Surrogate-model predictions

ML-HSE06 predicts that B on Si's site next to a vacancy of Si in α-quartz SiO2 (remark: shallow levels aren't counted) has a transition level for +1/0 relative to the VBM of 0.7 eV.

estimated HSE06 predicts that substitutional Te on the O site in the first coordination shell of W substituting for Hf in monoclinic HfO2 (P21/c) (remark: shallow levels aren't counted) has a ε(0/-1) above the valence band maximum of 4.49 eV.

ML-estimated HSE06 predicts that the Cu_i defect as a nearest neighbour of the Cu interstitial in α-Al2O3 (remark: shallow levels aren't counted) has a +3/+2 level, VBM-referenced of 2.41 eV.